Estimates, from a fitted model

Columns: ML-estimated formation energy [eV/atom]; ML-estimated bulk modulus B [GPa]; ML-estimated room-temperature thermal conductivity [W m⁻¹ K⁻¹]; ML-estimated Debye temperature [K]
CeO: -3.2, 131, 15, 390
Li6Sn3BiBr21: -1.2, 15.3, 0.46, 150
RuO3: -0.8, 87, 10, 440
K3ErO3: -2.4, 48.9, 1.7, 300
Fe2Ag9PSe10: -0.22, 46.2, 0.35, 160
MgWS4: -0.9, 39.5, 2.6, 240
Li2ErFe2: 0.04, 44.5, 14, 240
KTbO2: -3.0, 85, 4.7, 390
Ti1.96Cr0.04O3: -3.2, 203, 4.5, 660
K2NaLuCl6: -2.4, 21.1, 1.2, 210
Cs2O2Zn: -1.6, 35.8, 1.1, 180
Y2Te3: -1.6, 39.1, 1.7, 210
CsCl2: -1.6, 10.3, 0.63, 120
Hf6H2O13 [C2/m]: -3.4, 179, 3.4, 420
HfIr2: -0.72, 272, 12, 290
Cu2TiO4: -1.9, 110, 3.5, 450
ScTe2O5F: -2.1, 39.3, 1.6, 290
La2Cl5: -2.6, 36.5, 0.9, 230
TbFO: -4.2, 140, 5.0, 410
ZrBr4 [P2/c, No. 13]: -1.6, 10.6, 1.0, 130
Cs2SrH4: -0.42, 13.1, 1.5, 180
Ca14C19: -0.18, 77, 8, 440
Li6PSe5I: -1.1, 26.4, 1.1, 220
Mn4O9P2: -2.4, 108, 2.9, 490
Cs2GeTe3: -0.80, 11.6, 0.60, 110
AlIr6Br3O9: -1.0, 115, 6.5, 280
Zn2Ge: -0.04, 71, 21, 320
Ag6As4S9: -0.16, 33.1, 0.38, 180
Ga0.9Al0.1Cl3: -1.4, 9.2, 1.4, 150
FeSe3: -0.30, 49.4, 2.6, 280
BaRuF6 [P-1]: -2.8, 43.2, 1.4, 280
NiPb2: -0.02, 71, 25, 170